{"compound": "strontium holmium ruthenium oxide (Sr2HoRuO6)", "space_group": "#14", "system": "(010) surface plane, from the bulk band edges", "method": "ML-r²SCAN", "remark": "4f levels left out", "ionization energy [eV]": 5.59}
{"compound": "S15Ta16TeO88", "space_group": "R3m", "method": "ML-r2SCAN+rVV10", "ΔEf [eV per atom]": -2.18}
{"compound": "strontium manganese vanadium oxide (SrMn3V4O16)", "space_group": "#115", "method": "ML-r²SCAN", "bulk modulus K [GPa]": 98}
{"compound": "titanium cobalt copper selenide (TiCo13Cu2Se7)", "space_group": "#19", "method": "ML-r²SCAN", "shear elastic modulus [GPa]": 36.5}
{"compound": "cadmium indium aluminum telluride (CdInAlTe4)", "space_group": "#82", "method": "ML-r2SCAN+rVV10", "bulk modulus K [GPa]": 30.3}
{"compound": "glassy Ge48Se35Sb9Mg8", "method": "ML-r2SCAN+D3", "remark": "a learned potential made the glass", "predicted electronic gap not counting tail states [eV]": 1.35}
{"compound": "AlN (000-1) with a TaPt3 overlayer", "method": "ML-r²SCAN", "specific interfacial energy [J/m2]": 2.20}
{"compound": "La4AlC3", "space_group": "P63/mmc", "system": "(10-11) surface", "method": "ML-r²SCAN", "surface formation energy [J/m2]": 0.78}